# Learned estimates of DFT results for known or invented materials (not simulated directly)

When Mn at infinite dilution in Sn in I4₁/amd, tetragonal is calculated with ML-DFT (r2SCAN), the dissolution energy from the elemental solute is 0.5 eV. We ran ML-r2SCAN+U on Sr₇YCo₄Te₃O₂₂ in Aem2, orthorhombic (evaluated at temperature T = 300 K) and found that its isotopically pure lattice thermal conductivity is 1.9 W/mK. We ran ML-r2SCAN+rVV10 with HSE06 band edges on an AlF₃(101̄4)/WS₂(0001) heterostructure and found that its VBM of AlF₃ relative to WS₂ is -7.2 eV. When In₃Ni₂₄Ir₅Pd in P6̄m2, hexagonal is calculated with ML-DFT (r2SCAN), the plasma frequency is 3.4 eV. When RbMgAuSe₂ in Cmme, orthorhombic is calculated with ML-DFT (r2SCAN), the optical dielectric constant calculated with r2SCAN is 4.8. We ran ML-HSE06 + SOC on the Si₁₋ₓGeₓ (x = 0.625)/Si₁₋ₓGeₓ (x = 0.03125) interface grown on Ge(001) (remark: this method failed a lab check) and found that its CBM of Si₀.₉₆₈₇₅Ge₀.₀₃₁₂₅ relative to Si₀.₃₇₅Ge₀.₆₂₅ is -0.5 eV. When Ge₃SeS₂ in Pnma, orthorhombic is calculated with ML-DFT (r2SCAN), the shear modulus is 18 GPa. We ran ML-PBEsol + SOC on Ti₂In₃Rh₃W₂ in P2₁3, cubic and found that its ρ(300 K) is 107 μΩ·cm.